{"formula": "ScHf₂Rh₅", "sg": "Pbam", "xc": "ML-r²SCAN", "absorption cross section per unit volume of a small sphere in water from 700 to 1350 nm [μm²/μm³]": 4.44}
{"formula": "Mg₂Al₄SiNi₃C", "sg": "P4mm", "xc": "ML-PBEsol", "absolute DOS spin polarization at E_F [%]": 5.7}
{"formula": "Ra₃InSe₄Br", "sg": "I4/mcm", "xc": "ML-r2SCAN and r2SCAN+rVV10", "maximum polar LO phonon wavenumber [cm-1]": 247}
{"formula": "CrZnO₄", "sg": "Pmn2₁", "xc": "ML-r2SCAN+U shifted to the HSE06 gap", "ideal solar conversion efficiency of a 0.5 micron thick PV cell without phonon-assisted absorption [%]": 1.1}
{"formula": "KGaGe2F8", "sg": "P-1", "xc": "ML-r2SCAN+rVV10 shifted to the HSE06 gap", "double refraction at long wavelengths": 0.059}
{"formula": "CoNi₆Rh", "sg": "P4/mmm", "xc": "ML-r²SCAN", "best-axis ρλ [×10⁻¹⁶ Ω m²]": 6.64}
{"formula": "VB(111) (CrB type)/Tl(0001) interface", "xc": "ML-r2SCAN+rVV10", "vertical distance across the interface [Å]": 2.29}
{"formula": "ZnAg₂In₃", "sg": "I4/mmm", "xc": "ML-r²SCAN", "worst-axis ρ_0λ [×10⁻¹⁶ Ω m²]": 11.5}
{"formula": "LaY₂F₉", "sg": "P3̄c1", "xc": "ML-r²SCAN", "11 component of the elastic stiffness tensor in Voigt notation [GPa]": 193}
{"formula": "Si₁₋ₓGeₓ (x = 0.625)/Si₀.₆₈₇₅Ge₀.₁₈₇₅Sn₀.₁₂₅ heterostructure grown on Si₀.₅Ge₀.₅(001)", "xc": "ML-HSE06 + spin-orbit coupling", "estimated band gap E_g of the second layer [eV]": 0.75}
{"formula": "HfTi5O12", "sg": "Cm", "xc": "ML-r²SCAN", "cell volume per atom [Å³ per atom]": 11.5}
{"formula": "CaCu₂Ag", "sg": "Pmma", "xc": "ML-r²SCAN", "ω_p,min [eV]": 4.82}
{"formula": "Zn3CuO4", "sg": "Fmmm", "xc": "ML-r2SCAN+U shifted to the HSE06 gap", "double refraction at long wavelengths": 0.121}
{"formula": "LaPd₆Sn₄", "sg": "P2₁/c", "xc": "ML-r²SCAN", "44 component of the elastic stiffness tensor in Voigt notation [GPa]": 27.3}
{"formula": "BaCa₃Pd", "sg": "Pm3̄m", "xc": "ML-r²SCAN", "reflectance dip wavelength [nm]": 460}
{"formula": "KYSe₂", "sg": "R3̄m", "xc": "ML-r2SCAN+rVV10 and r2SCAN", "maximum polar LO phonon wavenumber [cm-1]": 236}